Values estimated by a neural network for real and hypothetical materials.

We ran ML-GW (G0W0@HSE06) on Sb<sub>3</sub>TeSe<sub>6</sub> (P2<sub>1</sub>/m, no. 11) and found that its predicted band gap is 0.31 eV. When Y<sub>4</sub>Co<sub>3</sub>Cu (Pmm2, no. 25) is calculated with ML-r²SCAN, the predicted band gap is 0.00 eV. When a-(B<sub>2</sub>O<sub>3</sub>)<sub>0.613</sub>(TeO<sub>2</sub>)<sub>0.387</sub> is calculated with ML-r²SCAN+rVV10 (remark: a learned potential made the glass), the formation energy is -2.10 eV/atom. We ran ML-r²SCAN on neutral V<sub>C</sub> in Y<sub>3</sub>Pd<sub>4</sub>B<sub>4</sub>C<sub>3</sub> (I4/mmm, no. 139) (C-rich growth conditions) and found that its formation energy is 0.67 eV. When Pnma BaBr2(001) on P42/mnm GeO2(100) is calculated with ML-r²SCAN+rVV10 (remark: this method failed a lab check), the work of separation is 0.39 J/m². When a (100) slab of YCuGe<sub>2</sub> (P4/nmm, no. 129) is calculated with ML-r²SCAN, the work function is 3.99 eV. We ran ML-r²SCAN+rVV10 on the FeP<sub>2</sub>(010) (Pnnm)/ScF<sub>3</sub>(100) (Pm-3m) interface (remark: this method failed a lab check) and found that its work of separation is 0.53 J/m². We ran ML-r²SCAN on a (110) slab of ordered MgHfAs<sub>1.5</sub>P<sub>0.5</sub> (C2, no. 5) and found that its surface energy is 0.86 J/m². We ran ML-r²SCAN+rVV10 on a learned potential's paths on Te<sub>i</sub> migration in CsCuTe (P6<sub>3</sub>/mmc, no. 194) (path: the easiest) and found that its migration barrier is 0.33 eV. When the MoS<sub>2</sub>(0001) (P6<sub>3</sub>/mmc)/KErTe<sub>2</sub>(0001) (R-3m) heterojunction is calculated with ML-r²SCAN+rVV10 with HSE06 band edges (remark: 4f levels left out), the valence offset (film less substrate) is -1.31 eV. We ran ML-HSE06+SOC on the junction between ZnCdSe (50% Zn) and AlAsSb (25% Sb) on a (110) GaAs substrate (remark: this method failed a lab check) and found that its electron barrier from the first layer into the second is 0.40 eV. We ran ML-r²SCAN on Sr2Ca (C2/m) and found that its predicted band gap is 0.00 eV. We ran ML-r²SCAN+rVV10 with HSE06 band edges on BeS(111)A (F-43m) with a CoAl(110) (Pm-3m) overlayer, lattice match 4 (remark: this method failed a lab check) and found that its electron barrier is 1.67 eV. When LaPt2AuSi (P4/nmm) is calculated with ML-r²SCAN, the predicted band gap is 0.00 eV. We ran ML-HSE06 on Be<sub>Zn</sub> in Ba<sub>2</sub>ZnSb<sub>2</sub> (Ibam, no. 72) (remark: further charges may be stable) and found that its transition level above valence band (0/-1) is 0.78 eV. We ran ML-r²SCAN on Ba<sub>2</sub>EuSbO<sub>6</sub> (P1, no. 1) (remark: without LO-TO splitting) and found that its highest zone-center phonon frequency is 710 cm⁻¹. When Ca/Cd<sub>2</sub>SeTe(110) is calculated with ML-r²SCAN with HSE06 band edges (remark: this method failed a lab check), the electron barrier is -0.41 eV. We ran ML-r²SCAN+rVV10 on a-Ga<sub>22</sub>As<sub>36</sub>Se<sub>42</sub> (at.%) (remark: a learned potential made the glass) and found that its formation energy is -0.27 eV/atom. When the junction between AlAs and ZnSe on a (001) GaSb substrate is calculated with ML-HSE06+SOC (remark: this method failed a lab check), the hole barrier from the first layer into the second is 0.38 eV. We ran ML-r²SCAN+rVV10 on the SrGd<sub>2</sub>O<sub>4</sub>(001) (Pnma)/NaLuS<sub>2</sub>(10-14) (R-3m) interface (remark: this method failed a lab check) and found that its work of separation is 1.03 J/m². We ran ML-r²SCAN on Sr<sub>8</sub>Rh<sub>3</sub>Ag<sub>2</sub> (Cmmm, no. 65) and found that its shear modulus is 13.7 GPa. We ran ML-r²SCAN on Sr<sub>29</sub>Sm<sub>2</sub>O<sub>32</sub> (P6/mmm, no. 191) and found that its hole mass is 3.17 m_e. We ran ML-r²SCAN+rVV10 on a (0001) slab of KSc<sub>4</sub>O<sub>2</sub>N<sub>3</sub> (R-3m, no. 166) and found that its surface energy is 0.98 J/m². We ran ML-r²SCAN+rVV10 with HSE06 band edges on Pt(001) in contact with MgO(001) and found that its electron barrier is 4.21 eV.